Machine-learning estimates, not calculations

LiTaO₃ [R3c, rhombohedral], diffusion of interstitial Mn, rhombohedral, charge state +1; estimated DFT-HSE06; migration barrier: 1.37 eV
TiO₂ [P4₂/mnm, tetragonal], diffusion of interstitial Sb, rutile, charge state +1; estimated DFT-r2SCAN; migration barrier: 1.11 eV
CaF₂ [Fm-3m, cubic], Ta–vacancy pair moving on the Ca sublattice, fluorite-type, charge state -2; estimated DFT-r2SCAN; migration barrier: 2.52 eV
SiC [P6₃mc, hexagonal], In–vacancy pair moving on the Si sublattice, 4H, charge state -1; ML-estimated DFT-r2SCAN; migration barrier: 4.92 eV
BAs [F-43m], Be migration by the vacancy mechanism, zinc-blende, on B's site, paired with a vacancy of B, charge -4; ML-predicted DFT-HSE06; migration barrier: 3.49 eV
TaN [P-6m2, hexagonal], Co–vacancy pair moving on the N sublattice, WC-type; estimated DFT-r2SCAN; migration barrier: 4.66 eV
ZrO₂ [P2₁/c, monoclinic], diffusion of interstitial Co, monoclinic, charge state +3; ML-estimated DFT-HSE06; migration barrier: 3.43 eV
Sc₂O₃ [Ia-3, cubic], diffusion of interstitial Y, bixbyite, charge state +3; estimated DFT-r2SCAN; migration barrier: 2.08 eV
ZnO [P6₃mc, hexagonal], Se–vacancy pair moving on the O sublattice, wurtzite, charge state +2; ML-predicted DFT-r2SCAN; migration barrier: 1.77 eV
AlN [P63mc], Ni migration by the interstitial mechanism, wurtzite, charge +1; ML-predicted DFT-HSE06; migration barrier: 1.03 eV
GaP [F-43m, cubic], Re–vacancy pair moving on the Ga sublattice, zinc-blende, charge state -4; ML-DFT-r2SCAN; migration barrier: 2.3 eV
Ge [Fd-3m, cubic], Sr–vacancy pair moving on the Ge sublattice, diamond-cubic, charge state +2; ML-DFT-HSE06; migration barrier: 2.1 eV
ZnS [F-43m], Ru migration by the interstitial mechanism, zinc-blende, charge +1; surrogate DFT-r2SCAN; migration barrier: 0.64 eV
BeO [P6₃mc, hexagonal], Re–vacancy pair moving on the Be sublattice, wurtzite, charge state 0; estimated DFT-HSE06; migration barrier: 2.72 eV
GaSb [F-43m], Sn migration by the interstitial mechanism, zinc-blende, charge +2; surrogate DFT-r2SCAN; migration barrier: 1.17 eV
TiSi2 [Fddd], P migration by the vacancy mechanism, C54, on Ti's site, paired with a vacancy of Ti; ML-estimated DFT-r2SCAN; migration barrier: 3.64 eV
MoS₂ [P6₃/mmc, hexagonal], diffusion of interstitial vanadium, bulk 2H, charge state +3; surrogate DFT-HSE06; migration barrier: 1.37 eV
GaN [P6₃mc, hexagonal], diffusion of interstitial Co, wurtzite, charge state 0; ML-estimated DFT-r2SCAN; migration barrier: 0.73 eV
BN [F-43m], Nb migration by the interstitial mechanism, zinc-blende, charge +1; estimated DFT-r2SCAN; migration barrier: 2.18 eV
YOF [R-3m, rhombohedral], diffusion of interstitial Ru, rhombohedral, charge state 0; ML-DFT-r2SCAN; migration barrier: 1.71 eV
GeO₂ [P3₁21, trigonal], diffusion of interstitial N, α-quartz, charge state 0; ML-predicted DFT-r2SCAN; migration barrier: 1.39 eV
Si₂N₂O [Cmc2₁, orthorhombic], diffusion of interstitial Mo, orthorhombic, charge state +3; ML-DFT-HSE06; migration barrier: 0.9 eV
HfO₂ [Pca2₁, orthorhombic], diffusion of interstitial N, polar orthorhombic, charge state +1; ML-estimated DFT-r2SCAN; migration barrier: 1.13 eV
Y₃Al₅O₁₂ [Ia-3d, cubic], diffusion of interstitial W, garnet, charge state +6; estimated DFT-r2SCAN; migration barrier: 1.96 eV